{"compound": "Sr2ScGa5Pd", "space_group": "Cmcm", "method": "ML-r²SCAN", "shear modulus [GPa]": 37}